Predictions of a model fitted to DFT for known or invented materials

## YScZn2Pt4 (I4/mmm, No. 139)
ML-r2SCAN meta-GGA results
sunlight absorbed by an opaque piece: 41.1 %

## ordered Ba0.75Ca0.25O (I4/mmm, No. 139)
ML-r²SCAN shifted to the HSE06 gap results
refractive index at 589 nm (along c): 1.98

## Zn3GaAlSe8 (R3m, No. 160)
ML-r2SCAN meta-GGA results
vibrational free energy (1000 K): -431 meV/atom

## In5Si (Cmmm, No. 65)
ML-r2SCAN meta-GGA results
elastic constant (C12): 40 GPa

## Cd2Si5As8 (Cc, No. 9)
ML-r2SCAN meta-GGA results
universal anisotropy index: 0.37

## ordered RuHf0.5Ti0.5 (I-43m, No. 217)
ML-r2SCAN meta-GGA results
universal anisotropy index: 0.223

## Ba6GaN5 (P63/mcm, No. 193), Pr-for-Ba substitution (Pr_Ba), under the most favorable growth conditions for the defect
ML-r²SCAN with HSE06 band edges results
remark: further charges may be stable
formation energy with Fermi level at valence band top (charge 0): 0.20 eV

## Eu2Mg4InBi3 (P-4m2, No. 115)
ML-r²SCAN+rVV10 results
cohesive energy: 2.79 eV/atom

## Ta6AlRh (P4/mmm)
ML-r2SCAN meta-GGA results
daylight through a 10 nm film: 16.0 %

## MoAu7 (I4/mmm, No. 139)
ML-r2SCAN meta-GGA results
colour CIELAB (L*): 83.5

## Ru2Sn3 (P-4c2, No. 116)
ML-r2SCAN meta-GGA results
mean longitudinal polar phonon: 20.8 meV

## Zn(0001)/Si-terminated Ti3SiC2(0001)
ML-r²SCAN+rVV10 results
remark: this method failed a lab check
work of adhesion (at most twice the metal's surface energy): 1.13 J/m²